Estimated by a model fitted to DFT

{"compound": "hexagonal gallium nitride", "system": "Ca_{Ga}–Ti_{Ga} pair", "method": "ML-hybrid DFT (HSE06)", "binding energy Eb (> 0 is attractive) for neutral defects [eV]": 3.1}
{"compound": "β-gallium oxide", "system": "H_{i}–Li_{i} pair", "method": "ML-estimated hybrid DFT (HSE06)", "binding energy Eb (> 0 is attractive) for Fermi level at the host's own trapped hole's level [eV]": -0.23}
{"compound": "m-zirconia", "system": "In_{Zr}–P_{O} pair", "method": "estimated hybrid DFT (HSE06)", "binding energy Eb (> 0 is attractive) for In_{Zr}[-1] + P_{O}[+5] ⇌ (In_{Zr}-P_{O})[+4] [eV]": 1.78}
{"compound": "zinc-blende SiGe", "space_group": "F-43m", "system": "Ag on Ge's site next to Sn on Ge's site, an ordered alloy", "method": "ML-predicted hybrid DFT (HSE06)", "binding energy Eb (> 0 is attractive) for Ag_{Ge}[-2] + Sn_{Ge}[0] ⇌ (Ag_{Ge}-Sn_{Ge})[-2] [eV]": 0.06}
{"compound": "diamond (carbon)", "system": "N_{C}–Zr_{C} pair", "method": "surrogate hybrid DFT (HSE06)", "binding energy Eb (> 0 is attractive) for EF at midgap [eV]": 1.92}
{"compound": "cubic gallium phosphide", "system": "Ba_{Ga}–Ni_{i} pair", "method": "surrogate hybrid DFT (HSE06)", "binding energy Eb (> 0 is attractive) for Ba_{Ga}[-1] + Ni_{i}[+1] ⇌ (Ba_{Ga}-Ni_{i})[0] [eV]": 0.73}
{"compound": "sapphire (alumina)", "system": "C_{O}–Cu_{i} pair", "method": "ML-estimated hybrid DFT (HSE06)", "binding energy Eb (> 0 is attractive) for C_{O}[+4] + Cu_{i}[+2] ⇌ (C_{O}-Cu_{i})[+6] [eV]": -2.28}
{"compound": "monoclinic HfO2", "space_group": "P21/c", "system": "Ag on Hf's site next to interstitial Mn", "method": "surrogate hybrid DFT (HSE06)", "binding energy Eb (> 0 is attractive) for neutral defects [eV]": 6.64}
{"compound": "HZO (HfZrO4)", "space_group": "Pc, #7", "system": "F_{O}–S_{O} pair, modeled as an ordered alloy", "method": "ML-hybrid DFT (HSE06)", "binding energy Eb (> 0 is attractive) for F_{O}[+1] + S_{O}[+6] ⇌ (F_{O}-S_{O})[+7] [eV]": -0.68}
{"compound": "zinc-blende InP", "space_group": "F-43m", "system": "Ca on In's site next to interstitial Cr", "method": "surrogate hybrid DFT (HSE06)", "binding energy Eb (> 0 is attractive) for Ca_{In}[-1] + Cr_{i}[+1] ⇌ (Ca_{In}-Cr_{i})[0] [eV]": 0.57}
{"compound": "wurtzite aluminum nitride", "system": "O_{N}–Zr_{Al} pair", "method": "surrogate hybrid DFT (HSE06)", "binding energy Eb (> 0 is attractive) for O_{N}[-1] + Zr_{Al}[0] ⇌ (O_{N}-Zr_{Al})[-1] [eV]": 1.57}
{"compound": "bixbyite indium oxide", "space_group": "Ia-3, #206", "system": "Be_{In}–Ga_{In} pair", "method": "ML-estimated hybrid DFT (HSE06)", "binding energy Eb (> 0 is attractive) for Be_{In}[+1] + Ga_{In}[0] ⇌ (Be_{In}-Ga_{In})[+1] [eV]": 0.23}